Output of a DFT surrogate for materials that may not exist:

| Crystal | Space group | System | Functional | Remark | Result |
|---|---|---|---|---|---|
| Bi4GeSe7(01-12) | P-3m1 | - | ML-r²SCAN+rVV10 | - | ionization energy 5.12 eV |
| TaPd4Pt4 | I4/mmm | neutral Ta vacancy, Ta-rich | ML-DFT (r2SCAN) | - | formation energy 4.86 eV |
| Pnma BaCu2Se2(001) on R-3c MgCO3(10-14) | - | - | ML-r²SCAN+rVV10 with HSE06 band edges | - | valence offset (film less substrate) 4.04 eV |
| single-layer GeSe/TiS2 | - | - | ML-r²SCAN+rVV10 with HSE06 band edges | this method failed a lab check | electron barrier 1.83 eV |
| Zr5B8Sb2(001) | P-1 | - | ML-DFT (r2SCAN) | - | work function 4.90 eV |
| K-terminated KMgF3(001)–NiAl(110) interface | - | - | ML-r²SCAN+rVV10 with HSE06 band edges | - | electron barrier 4.35 eV |
| Hf10Cr3W2O30 | C2/c | - | ML-hybrid DFT (HSE06) | - | estimated band gap 1.77 eV |
| BaLi4Zn4HgSe8 | I-4 | - | ML-DFT (r2SCAN) | - | electronic permittivity by r2SCAN 5.83 |